These notes report only estimates from a machine-learned model of what the named methods would give, not calculations or measurements. Some random noise has been added.

Based on ML-estimated HSE06, the defect-pair binding energy (all species neutral, positive for attraction) for In2O3 (Ia-3) with Co at an interstitial site sitting right next to one Ti atom in place of a host In atom is estimated at 0.5 eV.
Here the binding energy (energy released when two neutral defects form a neutral pair) for Mo substituting for Y in the first coordination shell of one N atom in place of a host O atom in bixbyite Y2O3 is given by ML-estimated HSE06 as about 2.49 eV.
Evaluating the binding energy (drop in energy from two distant neutral defects to one neutral pair) for a pair of adjacent defects in GaP (F-43m) comprising the Fe_i defect and a single W interstitial with ML-estimated HSE06 gives 1.4 eV.
This section concerns As substituting for Se adjacent to the Te-on-Se substitution in monolayer MoSe2, whose binding energy (separated minus paired, all defects neutral) in ML-estimated HSE06 is about 0.5 eV.
The neutral-pair binding energy (positive when the pair is more stable than its separate neutral parts) that ML-estimated HSE06 assigns to AlN with substitutional Mo on the Al site sitting right next to Cl on the N sublattice is 0.53 eV.
The entry for the nearest-neighbour pair of the Ti_i defect and La at a site normally held by Al in α-Al2O3 records the ML-estimated HSE06 neutral binding energy (referenced to the two isolated neutral defects, positive if pairing is favoured) as 0.51 eV.
When a pair of adjacent defects in α-quartz SiO2 comprising Y on the Si sublattice and C substituting for O is treated with ML-estimated HSE06, the pair dissociation energy (energy needed to split the neutral pair into isolated neutral defects) is 0.4 eV.
ML-estimated HSE06 predicts the defect-defect binding energy for an extra Hf atom between lattice sites and Li at a site normally held by Cu on neighbouring sites in cuprite Cu2O (remark: all defects neutral) to be about 1.03 eV.
Turning to a single N atom replacing O in the first coordination shell of interstitial Co in CeO2, the ML-estimated HSE06 pair binding energy (neutral charge states, negative if unbound) amounts to 2.4 eV.
The table lists the ML-estimated HSE06 neutral complex binding energy for Sr at a site normally held by Zn adjacent to the Ga-on-Zn substitution in zinc-blende ZnSe as 0.91 eV.
Going by ML-estimated HSE06, the neutral binding energy (referenced to the two isolated neutral defects, positive if pairing is favoured) for ZrO2 in which the Zr monovacancy has captured an extra Cl atom between lattice sites should be about 5.08 eV.
This section concerns Sn on the Zn sublattice and Zr substituting for Zn in adjacent positions in the ZnS lattice, whose neutral-state binding energy in ML-estimated HSE06 is 1.7 eV.
In the ML-estimated HSE06 description of Te at a site normally held by O immediately neighbouring one Ge atom in place of a host Cu atom in Cu2O, the association energy (energy released on pairing, with all species neutral) is -0.2 eV.
